Machine-learning estimates, not calculations

| crystal | theory | remark | work of separation W_sep [J m⁻²] |
|---|---|---|---|
| Pm3̄m TiTc(111)/P3̄m1 zirconium disulfide (0001) junction | ML-r2SCAN+rVV10 | this method failed a lab check: work of separation | 2.08 |